Estimated by a model fitted to DFT

Crystal & Functional & Remark & Work per unit area to separate the interface into two free surfaces [J/m2] \\
\hline
cubic ScSb (100) grown on monoclinic Y$_{2}$Si$_{2}$O$_{7}$ (010) & ML-r2SCAN+rVV10 & this method failed a lab check: work of separation & 1.19 \\
δ-Ni$_{2}$Si (101) grown on tetragonal W$_{2}$B (101) & ML-r2SCAN+rVV10 & - & 5.11 \\
fluorite-type PtIn$_{2}$ (110) grown on orthorhombic Bi$_{2}$O$_{2}$S (110) & ML-r2SCAN+rVV10 & this method failed a lab check: work of separation & 0.62 \\
bcc Nb (110) grown on monoclinic Nb$_{6}$C$_{5}$ (11-1) & ML-r2SCAN+rVV10 & - & 4.41 \\
L21 Co$_{2}$FeAl (111) grown on trigonal SrSb$_{2}$O$_{6}$ (11-20) & ML-r2SCAN+rVV10 & this method failed a lab check: work of separation & 2.58 \\
rock-salt LiI (100) grown on MoSi2-type OsAl$_{2}$ (001) & ML-r2SCAN+rVV10 & - & 0.37 \\
P-3m1 Sb2Te(0001) on Cmcm HfSi2(010) & ML-r2SCAN+rVV10 & - & 1.42 \\
orthorhombic SrRuO$_{3}$ (010) grown on cubic CeO$_{2}$ (110) & ML-r2SCAN+rVV10 & this method failed a lab check: work of separation & 1.73 \\
tetragonal TaO$_{2}$ (101) grown on trigonal AlPO$_{4}$ (0001) & ML-r2SCAN+rVV10 & this method failed a lab check: work of separation & 2.04 \\
NaTl-type LiGa (111) grown on cubic LaMg (111) & ML-r2SCAN+rVV10 & - & 1.46 \\
tetragonal CdSnAs$_{2}$ (110) grown on cubic BaZrO$_{3}$ (110) & ML-r2SCAN+rVV10 & - & 1.07 \\
rhombohedral Ni$_{3}$C (01-12) grown on γ′-Cu$_{3}$Al (100) & ML-r2SCAN+rVV10 & - & 4.02 \\
tetragonal TmOI (001) grown on cubic PbS (100) & ML-r2SCAN+rVV10 & - & 0.3 \\
zircon-type NbBO$_{4}$ (110) grown on monoclinic Ta$_{2}$O$_{5}$ (110) & ML-r2SCAN+rVV10 & - & 0.75 \\
cubic RbCl (100) grown on tetragonal AgLaOS (001) & ML-r2SCAN+rVV10 & - & 0.59 \\
orthorhombic Cr$_{3}$C$_{2}$ (001) grown on tetragonal CuAl$_{2}$ (211) & ML-r2SCAN+rVV10 & - & 3.79 \\